{"compound": "CdGe2O5", "space_group": "Pbam", "system": "Bi on Cd's site", "method": "ML-DD-RSH-CAM", "remark": "further charges may be stable", "trap level Et − Ev (+1/0) [eV]": 4.7}
{"compound": "MgH2", "space_group": "P42/mnm", "system": "(310)-oriented surface", "method": "ML-r2SCAN", "ionisation energy [eV]": 6.2}
{"compound": "CdInSbTe", "space_group": "R3m", "system": "Bi on Cd's site", "method": "ML-DD-RSH-CAM", "remark": "further charges may be stable", "trap level Et − Ev (0/-1) [eV]": 1.2}
{"compound": "KTaxNb1−xO3 (x = 0.5)/BaxCa1−xTiO3 (x = 0.5) on a (001) KTaO3 substrate", "method": "an ML model of a dielectric-dependent hybrid + spin-orbit coupling", "remark": "this method failed a lab check", "VBO (first layer relative to the second layer) [eV]": -0.2}
{"compound": "cubic NdB6 (111) contact to tetragonal MgF2 (100)", "method": "ML-r²SCAN+rVV10 with HSE06 band edges", "remark": "this method failed a lab check; 4f levels left out", "Schottky barrier height for electrons [eV]": 2.4}
{"compound": "chalcopyrite Ga0.5Al0.5P", "system": "(103)-oriented surface, from the bulk band edges", "method": "ML-r²SCAN+rVV10", "ionisation energy [eV]": 5.7}
{"compound": "In0.5Al0.25Ga0.25As/GaAs1−xSbx (x = 0.6875) on a (001) In0.625Al0.375As substrate", "method": "ML-HSE06 + spin-orbit coupling", "remark": "this method failed a lab check", "VBO (first layer relative to the second layer) [eV]": -0.6}
{"compound": "body-centered cubic W", "system": "Zr in dilute solid solution", "method": "ML-r2SCAN", "enthalpy of dissolution of the solute from its elemental form [eV]": 0.1}
{"compound": "MgCaO2", "space_group": "P41212", "method": "ML-r2SCAN", "remark": "without LO-TO splitting", "highest optical phonon frequency at Γ [cm⁻¹]": 631}
{"compound": "PdFe2Sb6", "space_group": "Pnnm", "system": "(110)-oriented surface", "method": "ML-r²SCAN+rVV10", "workfunction [eV]": 4.6}
{"compound": "amorphous As0.31Te0.2Se0.49", "method": "ML-HSE06", "remark": "a learned potential made the glass", "estimated bandgap energy with band tails omitted [eV]": 1.8}
{"compound": "YCa2SbO6", "space_group": "R3", "system": "(0001)-oriented surface, from the bulk band edges", "method": "ML-r2SCAN", "ionisation energy [eV]": 4.3}